Every entry in this file is a machine-learned estimate of what the listed functional would return, not a calculated or measured result. Some random noise has been added.

Density functional theory with estimated HSE06 puts the binding energy for neutral defects (energy released on pairing) for a B–F defect pair (B(i)–F(Si)) in zinc-blende SiGe (ordered alloy phase) at 3.89 eV.
System: a lithium interstitial neighboring a tungsten atom occupying a silicon lattice site in zincblende SiGe (F-43m, No. 216, ordered alloy); functional: estimated HSE06; complex binding energy (isolated defects minus complex) for neutral defects: about 1.3 eV.
Going by estimated HSE06, the binding energy for neutral defects (positive if bound) for the P–Mo complex (P_Ge–Mo_Ge) in diamond-cubic Ge should be 2.0 eV.
Note on the Mg_Ge–Br_Ge complex in zinc-blende Si0.5Ge0.5 (F-43m, an ordered alloy): complex binding energy (positive means attraction) for neutral pair from neutral constituents with estimated HSE06 is 1.89 eV.
For the interstitial-to-cluster binding energy of the complex formed when an extra aluminum atom between lattice sites joins a single Mg2V defect in diamond-cubic Ge (remark: all defects neutral), estimated HSE06 yields about 3.3 eV.
For a monovacancy with one Sb and two In substituted in its first shell in diamond-cubic Ge (Fd-3m), estimated HSE06 gives the cluster binding energy (isolated neutral vacancy and dopants minus the neutral cluster) as 3.7 eV.
Applied to the Pt_Si–Sb_Si center in zinc-blende Si0.5Ge0.5 (modeled as an ordered alloy), estimated HSE06 gives the complex binding energy (> 0 is attractive) for neutral pair from neutral constituents as 1.3 eV.
